# Neural-network predictions for known or invented materials (not calculations)

Task: estimate the ML-DFT-PBEsol result for a La7ThTa7SiO32(321) slab (P1, No. 1).
Answer: surface formation energy 1.04 J/m^2